A machine-learned model estimated all of the following values to approximate the stated functional; they are not calculations or measurements. Some random noise has been added.

Method: estimated r2SCAN; property: segregation energy (dopant energy at the best interface site minus that inside the semiconductor); structure: an extra Mo atom between lattice sites at the interface that Si(001) forms with Mo (remark: an idealized interface); value: -2.49 eV.
Estimated r2SCAN interface segregation energy (referenced to the dopant inside the semiconductor, negative if the best interface site attracts it) for a single Sc interstitial at an interface site in the ZrGe/Si(111) stack (remark: an idealized interface): -0.9 eV.
Estimated pairwise binding energy for a complex of interstitial F and the Hf interstitial at nearest-neighbour separation in SnO (P4/nmm) (remark: all defects neutral) (estimated HSE06): 1.5 eV.
With exchange and correlation described by estimated r2SCAN+rVV10, the impurity-modified work of separation for a film of Ba(110) on β-NaFeO2-type MgSiN2(100) with 7.3e14 F atoms per square centimetre at the interface (remark: this method failed its lab check) is 1.5 J/m2.
The neutral complex binding energy obtained with estimated HSE06 for the Na interstitial adjacent to Ba occupying one B site in bulk hexagonal BN is about 5.23 eV.
With the estimated r2SCAN functional, the best-site segregation energy for a single F interstitial at the interface of Ta on Si(001) (remark: an idealized interface) works out to -1.7 eV.
At the estimated r2SCAN level, the energy of segregation (dopant at the optimal interface site minus dopant in the semiconductor) for the TiAl2/Si(001) heterointerface hosting a single Mo interstitial (remark: an idealized interface) is -2.4 eV.
When Al-ended 211 MAX-type V2AlC(0001) covered first with Mn at 9.9 atoms per nm² and then with Co(0001) (remark: this method has passed no lab check, and failed one on pairs that react) is treated with estimated r2SCAN+rVV10, the relaxed separation work is about 3.1 J/m².
